Machine-learning estimates, not calculations

crystal & symmetry & system & functional & remark & charge-state transition level (3−/−) referenced to the VBM [eV] \\
\hline
monoclinic HfO2 & P21/c & Ba on Hf's site next to interstitial N & ML-HSE06 & shallow levels aren't counted & 3.22 \\